Surrogate-model predictions

surrogate r2SCAN+rVV10 run on ScPd3(111) on cubic PbTiO3(110) (remark: this method failed a lab check: work of separation) finished: work per unit area to separate the interface into two free surfaces = 1.94 J/m2
surrogate r2SCAN+rVV10 run on Ti(0001)/PbF2(111) interface (remark: this method failed a lab check: a work of adhesion's change between two substrates) finished: reversible work per unit area to separate the interface into two free surfaces = 2.21 J/m2
surrogate r2SCAN+rVV10 run on Pm-3m NiAl(111) on R-3m NaLuS2(0001) (remark: this method failed a lab check: work of separation) finished: work per unit area to separate the interface into two free surfaces = 1.17 J/m2
surrogate r2SCAN+rVV10 run on Ta2Ni(110) on Ni3Si(110) finished: work per unit area to separate the interface into two free surfaces = 5.76 J/m2
surrogate r2SCAN+rVV10 run on Pm-3m ScPt(110) on P63/mmc NiAs(10-11) finished: work per unit area to separate the interface into two free surfaces = 2.56 J/m2
surrogate r2SCAN+rVV10 run on Y(0001)/corundum-type Al2O3(11−20) interface (remark: this method failed a lab check: a work of adhesion's change between two substrates) finished: reversible work per unit area to separate the interface into two free surfaces = 2.18 J/m2
surrogate r2SCAN+rVV10 run on Nb3Au(111) on Ru7B3(0001) finished: work per unit area to separate the interface into two free surfaces = 5.62 J/m2
surrogate r2SCAN+rVV10 run on BiF3(101) on K2PdCl4(100) finished: work per unit area to separate the interface into two free surfaces = 0.27 J/m2